Surrogate-model predictions

formula & theory & remark & work of separation [J/m²] \\
\hline
trigonal Ta2C(0001) on an orthorhombic BiVO4(010) substrate & ML-predicted r2SCAN+rVV10 & this method failed a lab check: work of separation & 3.1 \\
Cmcm DyCl3(010) on R-3 CaSnO3(10-14) & ML-predicted r2SCAN+rVV10 & - & 0.4 \\
SiO2(111) (α-cristobalite type)/Pt(111) interface & ML-predicted r2SCAN+rVV10 & this method failed a lab check: a work of adhesion's change between two substrates & 0.7 \\
Fd-3m LuIr2(111) on R-3m Pt2Te3(0001) & ML-predicted r2SCAN+rVV10 & - & 2 \\
molybdenum disilicide-structured WSi2(110)/Ba(110) interface & ML-predicted r2SCAN+rVV10 & this method has passed no lab check, and failed one on pairs that react & 2 \\
orthorhombic perovskite-structured CaZrO3(001)/Nb(110) interface & ML-predicted r2SCAN+rVV10 & this method failed a lab check: a work of adhesion's change between two substrates & 2 \\
L12 Ni3Si(111) on a monoclinic MoO2(10-1) substrate & ML-predicted r2SCAN+rVV10 & - & 1.6 \\
hexagonal Zr(0001) on a trigonal SrMg2Bi2(0001) substrate & ML-predicted r2SCAN+rVV10 & this method failed a lab check: work of separation & 1.7 \\
cubic ZrRh3(111) on a rhombohedral Y2C(0001) substrate & ML-predicted r2SCAN+rVV10 & - & 3.5 \\
I41md NbAs(103) on P63mc PbI2(0001) & ML-predicted r2SCAN+rVV10 & this method failed a lab check: work of separation & 0.3 \\
cubic MgSe(100) on a tetragonal Cu2CdSiTe4(001) substrate & ML-predicted r2SCAN+rVV10 & - & 0.4 \\
orthorhombic Zn2SnO4(001) [spinel (100)] on a cubic YN(100) substrate & ML-predicted r2SCAN+rVV10 & - & 1.6 \\
hexagonal Be(0001) on an orthorhombic VB(111) substrate & ML-predicted r2SCAN+rVV10 & - & 3.9 \\
cubic Ca(111) on a tetragonal Ti5Se4(100) substrate & ML-predicted r2SCAN+rVV10 & - & 1.1 \\
P-31c Ti3O(10-11) on Pnma NiGe(001) & ML-predicted r2SCAN+rVV10 & - & 3.9 \\
cubic Ir(111) on an orthorhombic PdSi(101) substrate & ML-predicted r2SCAN+rVV10 & - & 3.8 \\
orthorhombic PdGe(011) on a cubic Ge(100) substrate & ML-predicted r2SCAN+rVV10 & this method failed a lab check: work of separation & 1.5 \\
cubic PtSn2(111) on a rhombohedral Sb2Te2Se(0001) substrate & ML-predicted r2SCAN+rVV10 & this method failed a lab check: work of separation & 0.4 \\
tetragonal MoSi2(110) on an α-Ga(100) substrate & ML-predicted r2SCAN+rVV10 & - & 2.2 \\
trigonal boria-structured B2O3(01−11)/Zn(0001) interface & ML-predicted r2SCAN+rVV10 & this method failed a lab check: a work of adhesion's change between two substrates & 0.3 \\
body-centered cubic Nb(100) on a tetragonal Ba2Nb5O9(001) substrate & ML-predicted r2SCAN+rVV10 & - & 2.4 \\
antifluorite Ir2P(100) on a monoclinic ZnAs2(100) substrate & ML-predicted r2SCAN+rVV10 & this method failed a lab check: work of separation & 2.9 \\
cubic Ca(110) on a cubic Laves phase MgCu2(110) substrate & ML-predicted r2SCAN+rVV10 & - & 2 \\
cubic CsPbBr3(110) on a cubic CsHgF3(110) substrate & ML-predicted r2SCAN+rVV10 & - & 0.7 \\